Surrogate-model predictions

{"compound": "Pt(111)/B-terminated ScB2(11−21) interface", "method": "ML-r2SCAN+rVV10", "remark": "this method has passed no lab check, and failed one on pairs that react", "ideal work of separation (W_sep) [J m⁻²]": 5}
{"compound": "cubic LaTe(100)/cubic PbSe(100)", "method": "ML-r2SCAN+rVV10", "remark": "this method failed a lab check: work of separation", "separation work [J m⁻²]": 1.2}
{"compound": "Pmmn CuTe(001) on Fm-3m Cs2TeCl6(110)", "method": "ML-r2SCAN+rVV10", "remark": "this method failed a lab check: work of separation", "separation work [J m⁻²]": 0.2}
{"compound": "Fm-3m Co(110) on F-43m AlSb(110)", "method": "ML-r2SCAN+rVV10", "remark": "this method failed a lab check: work of separation", "separation work [J m⁻²]": 2.7}
{"compound": "tetragonal Cu2CdSnTe4(001)/tetragonal ZnIn2Te4(100)", "method": "ML-r2SCAN+rVV10", "separation work [J m⁻²]": 0.4}
{"compound": "F-43m Li2AgSb(110) on Fm-3m NaH(100)", "method": "ML-r2SCAN+rVV10", "separation work [J m⁻²]": 0.5}
{"compound": "cubic ScAl3(110)/tetragonal V3S(110)", "method": "ML-r2SCAN+rVV10", "separation work [J m⁻²]": 2.5}
{"compound": "Fm-3m SrF2(110) on I-42d CaGeN2(110)", "method": "ML-r2SCAN+rVV10", "separation work [J m⁻²]": 0.7}
{"compound": "hexagonal WN(10-10)/cubic LuMg(100)", "method": "ML-r2SCAN+rVV10", "separation work [J m⁻²]": 3.5}
{"compound": "tetragonal KrF2(101)/trigonal Te(10-10)", "method": "ML-r2SCAN+rVV10", "separation work [J m⁻²]": 1.3}
{"compound": "cubic Al(111)/TiSi2(111) (Fddd)", "method": "ML-r2SCAN+rVV10", "separation work [J m⁻²]": 1.7}
{"compound": "P4/mmm TiAl(001) on I-42d SiO2(001)", "method": "ML-r2SCAN+rVV10", "remark": "this method failed a lab check: work of separation", "separation work [J m⁻²]": 3}
{"compound": "Pm-3m TmAu(111) on P3121 GeO2(10-10)", "method": "ML-r2SCAN+rVV10", "remark": "this method failed a lab check: work of separation", "separation work [J m⁻²]": 3.8}
{"compound": "Mg(0001) on HfO2(111) (baddeleyite structure)", "method": "ML-r2SCAN+rVV10", "remark": "this method failed a lab check: a work of adhesion's change between two substrates", "ideal work of separation (W_sep) [J m⁻²]": 0.8}
{"compound": "tetragonal Sr2Nb5O9(001)/cubic K2Te(110)", "method": "ML-r2SCAN+rVV10", "remark": "this method failed a lab check: work of separation", "separation work [J m⁻²]": 0.7}
{"compound": "tetragonal NbIr(101)/cubic TaN(100)", "method": "ML-r2SCAN+rVV10", "separation work [J m⁻²]": 3.4}